# Predictions of a model fitted to DFT for materials that may not exist (not calculations)

- ZnAl2GeAs4 in Pnnm, at 300 K: ML-r2SCAN+rVV10 isotopically pure lattice thermal conductivity 22.1 W/(m K)
- F8TeTi in I4cm: ML-r²SCAN mean lattice thermal conductivity with one isotope of each element at 300 K by the Boltzmann equation in r2SCAN 0.80 W/(m K)
- Zn9Cd7Te13S3 in I-42m, at 300 K: ML-r2SCAN+rVV10 isotopically pure lattice thermal conductivity 3.6 W/(m K)
- Ag2Ga2Te3Se in C2: ML-r2SCAN+rVV10 mean lattice thermal conductivity with one isotope of each element at 300 K by the Boltzmann equation in r2SCAN 1.00 W/(m K)
- N4Sn3 in P3, temperature: 300: ML-r²SCAN mean lattice thermal conductivity with one isotope of each element at 300 K by the Boltzmann equation in r2SCAN 24.3 W/(m K)
- KNaO8Ta2V in C2/c, 300 K: ML-r2SCAN+U isotopically pure lattice thermal conductivity 3.06 W/(m K)
- K3PS4 in Pnma: ML-r²SCAN mean lattice thermal conductivity with one isotope of each element at 300 K by the Boltzmann equation in r2SCAN 0.50 W/(m K)
- FeGaTeO6 in P-31c, at 300 K: ML-r²SCAN isotopically pure lattice thermal conductivity 9.6 W/(m K)
- AlBe2LiS4 in I-4, temperature: 300: ML-r2SCAN+rVV10 mean lattice thermal conductivity with one isotope of each element at 300 K by the Boltzmann equation in r2SCAN 37 W/(m K)
- ordered GaSb0.75As0.25 in I-42m, temperature: 300: ML-r²SCAN mean lattice thermal conductivity with one isotope of each element at 300 K by the Boltzmann equation in r2SCAN 23.0 W/(m K)
- ordered CsMg0.75Zn0.25In0.5Al0.5O3 in C2/c, temperature: 300: ML-r²SCAN mean lattice thermal conductivity with one isotope of each element at 300 K by the Boltzmann equation in r2SCAN 2.18 W/(m K)
- F7Fe2Li3 in C2/c, 300 K: ML-r²SCAN isotopically pure lattice thermal conductivity 2.42 W/(m K)
- GaInSe5 in Cc, temperature: 300: ML-r²SCAN mean lattice thermal conductivity with one isotope of each element at 300 K by the Boltzmann equation in r2SCAN 1.19 W/(m K)
- HfO4Sn in I-4m2, 300 K: ML-r²SCAN isotopically pure lattice thermal conductivity 22.2 W/(m K)
- HgC4N2H4Br2 in C2/m, 300 K: ML-r²SCAN isotopically pure lattice thermal conductivity 1.06 W/(m K)
- Al2Nd4O9 in P21/c, 300 K: ML-r²SCAN isotopically pure lattice thermal conductivity 2.37 W/(m K)